* Sm3Ni2Si2 (Cmcm): ML-r²SCAN reflectivity (450 nm) 44 %